Surrogate-model predictions

Ni(001) on Al-ended Ta2AlC(0001) (211 MAX structure) was studied in estimated r2SCAN+rVV10 (remark: this method has passed no lab check, and failed one on pairs that react), where its separation work equals 4.6 J m⁻².

Within estimated r2SCAN+rVV10, I4/mcm Zr2Si(101) on Fm-3m Cu(110) is found to have an ideal work of separation (W_sep) of 3.3 J m⁻².

a Ta(110)/Ti2N(110) junction was studied in estimated r2SCAN+rVV10, where its ideal work of separation (W_sep) equals 3.8 J m⁻².

Fm-3m NiSi2(111) on P4/nmm BiOCl(001) was studied in estimated r2SCAN+rVV10 (remark: this method failed a lab check: work of separation), where its ideal work of separation (W_sep) equals 0.3 J m⁻².

Within estimated r2SCAN+rVV10, a hexagonal YSi2(10-10)/HfN(100) junction is found to have an ideal work of separation (W_sep) of 1.8 J m⁻².

Within estimated r2SCAN+rVV10, I4/m Hf5Te4(110) on P4/mmm TiAl(101) is found to have an ideal work of separation (W_sep) of 1.9 J m⁻².

Within estimated r2SCAN+rVV10, Mo(110) on Ti5Si3(10−10) (remark: this method has passed no lab check, and failed one on pairs that react) is found to have a separation work of 4.6 J m⁻².

Within estimated r2SCAN+rVV10, a Ge(111)/Ca4As2O(101) junction is found to have an ideal work of separation (W_sep) of 1.3 J m⁻².

Pm-3m VRh3(100) on P4/mbm V3B2(100) was studied in estimated r2SCAN+rVV10, where its ideal work of separation (W_sep) equals 5.7 J m⁻².

Within estimated r2SCAN+rVV10, Pnma LaScO3(100) on P-4m2 HgCdTe2(100) [zincblende (110)] is found to have an ideal work of separation (W_sep) of 0.5 J m⁻².

a TbMg(110)/Li3P(0001) junction was studied in estimated r2SCAN+rVV10 (remark: this method failed a lab check: work of separation), where its ideal work of separation (W_sep) equals 0.9 J m⁻².

Pm-3m Sr3SnO(100) on P-6m2 ZrTe(10-10) was studied in estimated r2SCAN+rVV10, where its ideal work of separation (W_sep) equals 1.2 J m⁻².

Within estimated r2SCAN+rVV10, Pd(001) on Sc-terminated ScB2(0001) (remark: this method has passed no lab check, and failed one on pairs that react) is found to have a separation work of 5.2 J m⁻².

a NbPd3(112)/TaP(001) junction was studied in estimated r2SCAN+rVV10, where its ideal work of separation (W_sep) equals 4.6 J m⁻².

I4/mmm TiAl3(101) on Pm-3m TbZn(100) was studied in estimated r2SCAN+rVV10, where its ideal work of separation (W_sep) equals 3.1 J m⁻².

C2/m CuAl(11-2) on P-62m SrAs(10-10) was studied in estimated r2SCAN+rVV10 (remark: this method failed a lab check: work of separation), where its ideal work of separation (W_sep) equals 1.8 J m⁻².

a CoSn2(101)/Ti3InN(100) junction was studied in estimated r2SCAN+rVV10, where its ideal work of separation (W_sep) equals 2.4 J m⁻².

Within estimated r2SCAN+rVV10, Fm-3m ZrN(100) on C2/m Sc2Si2O7(110) (remark: this method failed a lab check: work of separation) is found to have an ideal work of separation (W_sep) of 1.6 J m⁻².

R-3c LaAlO3(10-14) on Fm-3m Cs2TeCl6(110) was studied in estimated r2SCAN+rVV10, where its ideal work of separation (W_sep) equals 0.3 J m⁻².

a BaMg2As2(0001)/AgAlTe2(101) junction was studied in estimated r2SCAN+rVV10, where its ideal work of separation (W_sep) equals 0.6 J m⁻².

a TiIr3(111)/PdSb2(111) junction was studied in estimated r2SCAN+rVV10, where its ideal work of separation (W_sep) equals 2.9 J m⁻².

Within estimated r2SCAN+rVV10, a NbAu2(10-10)/Zr(0001) junction is found to have an ideal work of separation (W_sep) of 4.8 J m⁻².

Within estimated r2SCAN+rVV10, a VRh3(100)/K2UO4(001) junction (remark: this method failed a lab check: work of separation) is found to have an ideal work of separation (W_sep) of 0.8 J m⁻².

an Ir(110)/Nb3B2(110) junction was studied in estimated r2SCAN+rVV10, where its ideal work of separation (W_sep) equals 5.6 J m⁻².

Within estimated r2SCAN+rVV10, a Nb(110)/KHgF3(110) junction (remark: this method failed a lab check: work of separation) is found to have an ideal work of separation (W_sep) of 3.7 J m⁻².

Within estimated r2SCAN+rVV10, a TiN(100)/Ru(0001) junction is found to have an ideal work of separation (W_sep) of 2.8 J m⁻².

Within estimated r2SCAN+rVV10, an IrSi(101)/Ca3BN3(110) junction (remark: this method failed a lab check: work of separation) is found to have an ideal work of separation (W_sep) of 1.9 J m⁻².

a BaPd(010)/TaN(10-10) [P-6m2] junction was studied in estimated r2SCAN+rVV10, where its ideal work of separation (W_sep) equals 1.5 J m⁻².

a SrTl(100)/La2TiO5(100) junction was studied in estimated r2SCAN+rVV10 (remark: this method failed a lab check: work of separation), where its ideal work of separation (W_sep) equals 1 J m⁻².

Within estimated r2SCAN+rVV10, Fd-3m ZnAl2O4(110) on Fd-3m ZnCr2O4(110) is found to have an ideal work of separation (W_sep) of 4.4 J m⁻².

Within estimated r2SCAN+rVV10, Cmcm VB(010) on Fd-3m ZrMo2(110) is found to have an ideal work of separation (W_sep) of 4.9 J m⁻².

Within estimated r2SCAN+rVV10, P63/mmc Mg(0001) on P-3m1 Ta2C(0001) is found to have an ideal work of separation (W_sep) of 3.4 J m⁻².